Estimates, from a fitted model

compound | ML-estimated enthalpy of formation [eV/atom]
Cl3 Ga1 H9 N3 = -0.69
AsF₃ (arsenic trifluoride) (No. 148) = -2.18
ScPd5 = -0.50
Br6 Cs2 Rb1 Sm1 = -2.17
Gd5 Sn3 = -0.81
Pr2Ho3Ta2P3O20 = -3.39
Mn₀.₁Fe₀.₉S₁.₃₃ = -0.59
F9 Lu1 Y2 = -4.43
Cd1 O3 Pb1 = -1.14
CoCl₃ (cobalt(III) chloride) = -0.87
Zr0.1Cd0.9O2 = -1.12
Mn1 Mo1 Si1 = -0.42
Rb5 Sb4 = -0.50
SiH₄ (silane) (No. 205) = 0.04
Os2 S5 Sn1 = -0.47
F4 Pd1 Sr1 (No. 140) = -2.85
Ba3 Bi2 Se6 = -1.40
Na2CdO2 = -1.45
K2 Mo3 O13 Pb3 Se1 = -1.81
Ba2 Mo1 O5 = -2.80
Mo1 V2 = -0.10
RbBrF₄ (rubidium tetrafluorobromate) = -1.68
Se2O5F2 = -0.92
Ba4P2O = -1.63
Ge1 Pd3 = -0.49
FeIr2Sb = -0.16
Dy1 H5 S8 Se2 (No. 19) = -0.39
MgFeO2 = -2.29
C3Pd2 = 0.24
Ga1 O3 Sc1 = -3.11
Rb2Al2Br2O9 = -1.49
Nb4N3.91Br0.69O0.48 (I4/m) = -1.28